Estimates for ideal, clean interfaces

ML-r2SCAN+rVV10 gives Fd-3m LuRh2(111) on P63/mmc Ti2InN(0001) an ideal work of separation of 5.43 J/m2.

ML-r2SCAN+rVV10 predicts that Fd-3m Bi2Ru2O7(111) on P63/mmc Cr2AlC(0001) has an ideal work of separation of 3.78 J/m2.

ML-r2SCAN+rVV10 gives I4/mmm Sr2TiO4(110) on I-42d AgAlSe2(110) an ideal work of separation of 0.64 J/m2.

ML-r2SCAN+rVV10 predicts that NiSi(111) covered by YCu5(10-10) has an ideal work of separation of 3.25 J/m2.